| Crystal | Symmetry | System | Theory | κ_ph with boundary scattering for 100 nm grains [W/m·K] |
|---|---|---|---|---|
| PbMg7Mo16O32 | I-42m | at T = 300 K | ML-r2SCAN+U+rVV10 | 4.5 |
| GeSeO | P21/c | at T = 300 K | ML-r2SCAN+rVV10 | 1.59 |
| Al2O2Se | P-3m1 | at T = 300 K | ML-r²SCAN | 12.0 |
| Pb3ZrO5 | P-1 | at T = 300 K | ML-r²SCAN | 1.38 |
| Ge3Te2Se | P3m1 | at T = 300 K | ML-r2SCAN+rVV10 | 1.78 |
| La2CdS4 | I-42d | at T = 300 K | ML-r2SCAN+rVV10 | 1.05 |
| AgMg2AlS4 | I-42m | at T = 300 K | ML-r²SCAN | 2.14 |
| Bi2OS2 | Pnma | at T = 300 K | ML-r²SCAN | 1.24 |